Surrogate-model predictions

| crystal | space group | case | functional | result |
|---|---|---|---|---|
| low quartz (SiO2) | - | Zn–vacancy complex (Zn_Si–Vac_O) | estimated hybrid DFT (HSE06) | complex binding energy (energy released on pairing) for neutral pair from neutral constituents 5.59 eV |
| beta-Ga2O3 | C2/m | F on O's site next to interstitial vanadium (V, which isn't a vacancy) | estimated hybrid DFT (HSE06) | complex binding energy (energy released on pairing) for F_O^+ + vanadium_i^+ → (F_O-vanadium_i)^2+ -0.32 eV |
| diamond cubic Si | Fd-3m | Ge on Si's site next to interstitial Mn | ML-hybrid DFT (HSE06) | complex binding energy (energy released on pairing) for p-type limit, E_F = E_v -0.01 eV |
| hexagonal La2O3 | P-3m1 | Sc on La's site next to interstitial Cr | estimated hybrid DFT (HSE06) | complex binding energy (energy released on pairing) for Sc_La^0 + Cr_i^+ → (Sc_La-Cr_i)^+ 0.53 eV |
| ceria (CeO2) | Fm-3m | K on Ce's site next to Sn on Ce's site | ML-estimated hybrid DFT (HSE06) | complex binding energy (energy released on pairing) for K_Ce^3- + Sn_Ce^0 → (K_Ce-Sn_Ce)^3- 0.45 eV |
| monoclinic HfO2 | P21/c | Cd on Hf's site next to Zr on Hf's site | surrogate hybrid DFT (HSE06) | complex binding energy (energy released on pairing) for Cd_Hf^- + Zr_Hf^0 → (Cd_Hf-Zr_Hf)^- 0.06 eV |
| GaN (gallium nitride) | - | Se–Sn complex (Se_N–Sn_Ga) | ML-hybrid DFT (HSE06) | complex binding energy (energy released on pairing) for Se_N^+ + Sn_Ga^+ + e⁻ → (Se_N-Sn_Ga)^+ -0.79 eV |
| anatase TiO2 | I41/amd | Mg on Ti's site next to Si on O's site | surrogate hybrid DFT (HSE06) | complex binding energy (energy released on pairing) for neutral pair from neutral constituents 4.61 eV |
| 3C-SiC | - | Hf substitutional on C next to a vanadium interstitial | ML-estimated hybrid DFT (HSE06) | complex binding energy (energy released on pairing) for Hf_C^0 + vanadium_i^2+ → (Hf_C-vanadium_i)^2+ 0.93 eV |
| diamond-cubic Ge | Fd-3m | Cl on Ge's site next to Zn on Ge's site | ML-predicted hybrid DFT (HSE06) | complex binding energy (energy released on pairing) for Cl_Ge^+ + Zn_Ge^2- → (Cl_Ge-Zn_Ge)^- 1.56 eV |
| wurtzite BeO | - | Mg–Cu complex (Mg_Be–Cu_i) | ML-estimated hybrid DFT (HSE06) | complex binding energy (energy released on pairing) for E_F = E_v + E_g/2 0.27 eV |
| zinc-blende GaAs | F-43m | N on As's site next to Ti on Ga's site | estimated hybrid DFT (HSE06) | complex binding energy (energy released on pairing) for N_As^0 + Ti_Ga^+ → (N_As-Ti_Ga)^+ 0.04 eV |
| monoclinic ZrO2 | P21/c | Sc on Zr's site next to interstitial Na | ML-hybrid DFT (HSE06) | complex binding energy (energy released on pairing) for neutral pair from neutral constituents 5 eV |
| cuprite (Cu2O) | - | Mg–C complex (Mg_Cu–C_i) | ML-hybrid DFT (HSE06) | complex binding energy (energy released on pairing) for p-type limit, E_F = E_v -0.35 eV |
| zinc-blende SiGe | F-43m | As on Si's site next to C on Ge's site, an ordered alloy | ML-predicted hybrid DFT (HSE06) | complex binding energy (energy released on pairing) for As_Si^+ + C_Ge^0 + e⁻ → (As_Si-C_Ge)^0 0.16 eV |
| CaF2 (calcium fluoride) | No. 225 | In–O complex (In_Ca–O_F) | estimated hybrid DFT (HSE06) | complex binding energy (energy released on pairing) for neutral pair from neutral constituents 5.03 eV |
| corundum (Al2O3) | - | Cd–Zn complex (Cd_Al–Zn_Al) | surrogate hybrid DFT (HSE06) | complex binding energy (energy released on pairing) for Cd_Al^+ + Zn_Al^+ → (Cd_Al-Zn_Al)^2+ -0.11 eV |
| molybdenite (MoS2) | No. 194 | W–Cr complex (W_Mo–Cr_i) | estimated hybrid DFT (HSE06) | complex binding energy (energy released on pairing) for neutral pair from neutral constituents 0.06 eV |
| CuAu-I ordered InGaAs2 | P-4m2 | La on In's site next to Te on As's site, an ordered alloy | ML-predicted hybrid DFT (HSE06) | complex binding energy (energy released on pairing) for E_F = E_v + E_g/2 0.03 eV |
| bixbyite In2O3 | Ia-3 | vacancy of O next to interstitial Cu | surrogate hybrid DFT (HSE06) | complex binding energy (energy released on pairing) for n-type limit, E_F = E_c 0.73 eV |
| AlAs (aluminum arsenide) | - | In–Cu complex (In_Al–Cu_i) | ML-hybrid DFT (HSE06) | complex binding energy (energy released on pairing) for In_Al^0 + Cu_i^+ → (In_Al-Cu_i)^+ 0.09 eV |
| tungstenite (WS2) | No. 194 | C–Na complex (C_S–Na_i) | estimated hybrid DFT (HSE06) | complex binding energy (energy released on pairing) for p-type limit, E_F = E_v 0.26 eV |
| InGaZnO4 (indium gallium zinc oxide) | No. 10 | Sb–W complex (Sb_Zn–W_Zn), chemically ordered alloy | surrogate hybrid DFT (HSE06) | complex binding energy (energy released on pairing) for neutral pair from neutral constituents 0.08 eV |
| zinc-blende InP | F-43m | Cl on P's site next to a vacancy of In | ML-predicted hybrid DFT (HSE06) | complex binding energy (energy released on pairing) for Cl_P^2+ + Vac_In^3- → (Cl_P-Vac_In)^- 2.8 eV |